Calculated results with some random noise added

Calculations on vacancy-mediated As diffusion in InP (F-43m) (zinc-blende, on P's site, paired with a vacancy of P, charge -1) with approximate HSE06 yield a migration enthalpy (in all three dimensions) of 2.16 eV.

With approximate r2SCAN, we obtain for interstitial Ta atoms, q = 0 in WS2 (bulk 2H, unpaired electrons: 5) (remark: If the spin changes on the way, to 1 unpaired electrons, the barrier in r2SCAN could be as low as 1.19 eV; If the spin changes on the way, to 1 unpaired electrons, the barrier in HSE06 could be as low as 1.63 eV; If the spin changes on the way, to 3 unpaired electrons, the barrier in r2SCAN could be as low as 1.25 eV; If the spin changes on the way, to 3 unpaired electrons, the barrier in HSE06 could be as low as 1.65 eV) a hopping barrier for long-range diffusion (within the (0 0 1) plane) of 2.29 eV.

Calculations on substitutional Ga on the Si sublattice diffusing with a Si vacancy in charge state -1 in Si (diamond-cubic, unpaired electrons: 2) with approximate r2SCAN yield a rate-limiting migration barrier (in all three dimensions) of 1.55 eV.

Calculations on the Hf_B–V_B complex with charge -2 in BAs (zinc-blende) with approximate r2SCAN (remark: In r2SCAN the search met a form with two or more host atoms on other elements' sites, 1.5 eV under the path's top; In r2SCAN, at the lowest form, the triplet lies only +0.37 eV from the closed shell before it relaxes, and it has a path only in the smaller cell) yield a migration barrier (in all three dimensions) of 3.28 eV.

Calculations on He atom at an interstitial site in Co (P63/mmc) (hcp) with approximate r2SCAN yield a migration barrier (in all three dimensions) of 0.55 eV.

Calculations on vacancy-mediated C_O (V_O partner) with charge 0 in ZrO2 (P21/c) (monoclinic) with approximate r2SCAN yield an energy barrier for diffusion (excluding formation) (along [0 1 0]) of 3.09 eV.

With approximate HSE06, we obtain for the +3 state of F substituting O and migrating via a O vacancy in HfSiO4 (I41/amd) (zircon-type) (remark: The guest and the vacancy have formal charges of one sign, so they may repel, and be kept together only by the definition; The r2SCAN search in 324 sites also met a path whose top is at only about 1.7 eV) an energy barrier for diffusion (excluding formation) (in all three dimensions) of 2.46 eV.

With approximate r2SCAN, we obtain for mobile interstitial Cl with charge -1 in Sc2O3 (Ia-3) (bixbyite) (remark: In r2SCAN a form with the displaced host atom further from the guest, or the host further rearranged, lies up to 0.6 eV below the lowest compact form) an activation energy for migration (in all three dimensions) of 1.59 eV.

Calculations on As(i) with charge +3 in monoclinic HfO2 with approximate r2SCAN yield a hopping barrier for long-range diffusion (along [1 0 1]) of 3.41 eV.

Calculations on interstitial Ag carrying total charge 0 in BN (F-43m) (zinc-blende, unpaired electrons: 1) with approximate r2SCAN yield a migration barrier (in all three dimensions) of 2.59 eV.

With approximate r2SCAN, we obtain for vacancy-assisted Sn on Zn sites (with V_Zn) in charge state 0 in ZnTe (F-43m) (zinc-blende) a rate-limiting migration barrier (in all three dimensions) of 0.99 eV.

With approximate HSE06, we obtain for mobile interstitial S with charge 0 in GaAs (zinc-blende) a migration barrier (in all three dimensions) of 0.53 eV.

With approximate HSE06, we obtain for interstitial Be carrying total charge +2 in Hf0.5Zr0.5O2 in hafnia's polar orthorhombic form, with Hf and Zr in alternate (001) planes an activation energy for migration (along [1 0 0]) of 1.07 eV.

Calculations on Pd_i carrying total charge +2 in LiTaO3 (R3c) (rhombohedral, unpaired electrons: 2) with approximate r2SCAN (remark: If the spin changes on the way, to 0 unpaired electrons, the barrier in r2SCAN could be as low as 1.75 eV; If the spin changes on the way, to 0 unpaired electrons, the barrier in HSE06 could be as low as 1.71 eV) yield a diffusion barrier (in all three dimensions) of 2.11 eV.

With approximate r2SCAN, we obtain for Na(i) with charge +1 in InGaZnO4 (ordered crystalline) a rate-limiting migration barrier (along [0 1 0]) of 0.82 eV.

With approximate HSE06, we obtain for vacancy-mediated Cl diffusion in Y3Al5O12 (Ia-3d) (garnet, on O's site, paired with a vacancy of O, charge +3) a migration barrier (in all three dimensions) of 2.21 eV.

With approximate r2SCAN, we obtain for Zn-site Ca with an adjacent Zn vacancy [-2] in wurtzite ZnO a kinetic barrier to long-range diffusion (within the (0 0 1) plane) of 0.93 eV.

Calculations on He on interstitial sites in TaN (WC-type) with approximate r2SCAN yield a diffusion barrier (along [0 0 1]) of 1.1 eV.

With approximate r2SCAN, we obtain for Ge_i carrying total charge +2 in SnO (tetragonal) a migration barrier (within the (0 0 1) plane) of 0.88 eV.

Calculations on Ge in interstitial configuration in charge state +2 in SiO2 (P3221) (α-quartz) with approximate r2SCAN yield a diffusion barrier (along [0 0 1]) of 0.3 eV.

With approximate r2SCAN, we obtain for substitutional Hf on the Al sublattice diffusing with a Al vacancy with charge -2 in Al2O3 (R-3c) (corundum) a migration energy (within the (0 0 1) plane) of 2.71 eV.

Calculations on N_O + V_O complex, q = +1 in Y2O3 (Ia-3) (bixbyite) with approximate r2SCAN yield a migration barrier (in all three dimensions) of 1.16 eV.

With approximate r2SCAN, we obtain for Si-site Ge with an adjacent Si vacancy [0] in 3C-SiC (unpaired electrons: 2) a migration enthalpy (in all three dimensions) of 4.75 eV.

With approximate r2SCAN, we obtain for H in interstitial configuration [-1] in bulk 2H-MoS2 a migration energy (within the (0 0 1) plane) of 0.7 eV.

Calculations on vanadium migration by the interstitial mechanism in LaAlO3 (R-3c) (rhombohedral, charge +2, unpaired electrons: 3) with approximate hybrid DFT (HSE06) yield a migration barrier (along [1 2 -1]) of 0.79 eV.

With approximate r2SCAN, we obtain for Pt_Ti–V_Ti pair in hcp Ti a migration barrier (within the (0 0 1) plane) of 0.93 eV.

With approximate HSE06, we obtain for interstitial La with charge +3 in Si2N2O (Cmc21) (orthorhombic) a hopping barrier for long-range diffusion (along [0 0 1]) of 1.25 eV.

With approximate r2SCAN, we obtain for Cu migration by the interstitial mechanism in BeO (P63mc) (wurtzite, charge 0, unpaired electrons: 1) a hopping barrier for long-range diffusion (within the (0 0 1) plane) of 0.68 eV.

Calculations on Sn_int with charge +2 in quartz-type GeO2 with approximate r2SCAN yield a long-range migration barrier (along [0 0 1]) of 0.38 eV.

With approximate r2SCAN, we obtain for interstitial P diffusion in InGaAs2 (P-4m2) (ordered zinc-blende, charge +1) a migration barrier (within the (0 0 1) plane) of 0.48 eV.

Calculations on Au substituting W and migrating via a W vacancy in bcc W with approximate r2SCAN yield a migration barrier (in all three dimensions) of 1.96 eV.

With approximate r2SCAN, we obtain for Ru interstitial carrying total charge 0 in AlAs (zinc-blende, unpaired electrons: 2) a kinetic barrier to long-range diffusion (in all three dimensions) of 1.56 eV.